A fitted model's guesses for real and hypothetical materials (not first-principles results)

[ML-r2SCAN meta-GGA] Mo₃As in Pm3̄n, no. 223: estimated band gap = 0.00 eV
[ML-r2SCAN+rVV10] Au2TeS5 in Cmcm: hole mass = 0.45 m_e
[ML-HSE06 hybrid DFT] ZnCu₈Cd₇O₁₆ in Pmm2, no. 25: energy of formation = -0.88 eV per atom
[ML-r2SCAN+rVV10] amorphous Ba56Mg44 oxide (remark: a learned potential made the glass): density = 4.76 g/cm³
[ML-HSE06 + spin-orbit coupling] Al0.75Ga0.25As0.1875P0.5625Sb0.25/Si0.25Ge0.75 on Si0.5Ge0.5(001) (remark: this method failed a lab check): electron barrier from the first layer into the second = 0.15 eV
[an ML model of the study of adsorption in HSE06+D4 (starting from r2SCAN's structures)] Pu₂PbTl₃Te₆ in C2/m, no. 12, (112̄)-oriented surface: adsorption energy of H by HSE06+D4 = -0.01 eV
[ML-r2SCANh] Lu4Ta12O35S in P1: energy of formation = -3.24 eV per atom
[ML-r2SCAN+rVV10] amorphous 78TiO₂-22Sc₂O₃ (mol%) (remark: a learned potential made the glass): density = 3.92 g/cm³
[ML-r2SCAN+rVV10] amorphous Si69C31 at 2.157 g/cm³ (remark: a learned potential made the glass): formation energy = 0.37 eV/atom
[ML-r2SCAN meta-GGA] a-Al₀.₄₄Si₀.₄₃Zr₀.₁₃O₁.₀₈₃N₀.₄₆₄ (remark: a learned potential made the glass): static dielectric constant = 9.3
[ML-r2SCAN+U+rVV10] CeLaBr₅ in I4₁/amd, no. 141: mean electron mass = 14.1 electron masses
[ML-r2SCAN, quasi-harmonic to first order] HfW2N4 in Pbcm: mean linear thermal expansion at 300 K by r2SCAN = 4.2 10⁻⁶/K
[ML-r2SCAN+rVV10 with HSE06 band edges] Cd₁₈CeKCs₆Te₂₃ in P3m1, no. 156, interstitial tellurium, in the growth regime where the defect forms most readily (remark: further charges may be stable): formation energy with Fermi level in mid gap = 1.10 eV
[ML-r2SCAN meta-GGA] Fe₆₈B₂₆Y₆ amorphous alloy (remark: a learned potential made the glass): density = 6.84 g/cm³
[ML-r2SCAN+rVV10] Cd₅Ca₃Sr₂I₁₂Br₈ in C2/m, no. 12: mean electron mass = 0.44 electron masses
[ML-r2SCAN+rVV10] Ir₈As₈Te₃Se₅ in P1, no. 1: estimated band gap = 1.03 eV